Machine-learning estimates, not calculations

LiGa(111) (Fd-3m) deposited on LaRh₂(110) (Fd-3m); ML-estimated r²SCAN+rVV10; ideal work of separation (W_sep): 2.3 J/m2
NbAs(101) (I4₁md) deposited on Ti₃AlC₂(0001) (P6₃/mmc); ML-estimated r²SCAN+rVV10; ideal work of separation (W_sep): 3.67 J/m2